Estimates, from a fitted model

For each compound: ML-estimated a-axis lattice constant [Å]; ML-estimated formation enthalpy [eV per atom]; ML-estimated melting temperature [kelvin]; ML-estimated compression modulus [GPa]
Cr3GeO (No. 113): 5.06 -0.74 1498 142
Rb4SrMg3F12 (R-3m): 5.20 -3.62 1203 57
LaIn2Fe2 (No. 139): 4.77 -0.21 1320 68
Rb2YbNaF6 (No. 225): 8.1 -3.56 1289 42.6
YTi2 (No. 225): 6.31 -0.02 1567 72
LaBRh2 (No. 180): 5.52 -0.70 1696 140
Dy4MgPt (No. 216): 13.7 -0.59 1388 64
TiGaHf2 (No. 223): 6.22 -0.34 1761 116